crystal & symmetry & theory & remark & predicted electronic band gap [eV] \\
\hline
KTlAc$_{2}$Te$_{4}$ & P2/m & ML-HSE06 & - & 1.95 \\
K$_{4}$LaNd$_{3}$Zr$_{2}$O$_{12}$ & P1 & ML-HSE06 & 4f levels left out & 5.25 \\
LuScO$_{2}$I$_{2}$ & P1 & an ML model of an optimally tuned hybrid with spin-orbit coupling & - & 4.39 \\
Na$_{2}$AlIO$_{6}$ & Fm$\bar{3}$m & ML-HSE06 & - & 2.61 \\
BaNb$_{2}$V$_{2}$O$_{11}$ & R$\bar{3}$m & ML-HSE06 & - & 3.61 \\
V$_{7}$Pd$_{5}$ & P2 & ML-HSE06 & - & 0.00 \\
La$_{2}$CuSn$_{3}$Au$_{7}$ & P6$_{3}$/mmc & ML-HSE06 & - & 0.00 \\
BaSrHgAsP & Cmc2$_{1}$ & ML-HSE06 & - & 0.80 \\